Values estimated by a neural network (not calculations)

We ran ML-r²SCAN on LaCrTe3 (space group Pnma) (at 300 K) and found that its lattice thermal conductivity is 2.16 W/(m K).